Ca₄OF₆ (No. 186) was studied in ML-DFT-r2SCAN, where its longitudinal sound speed equals 6.5 km/s.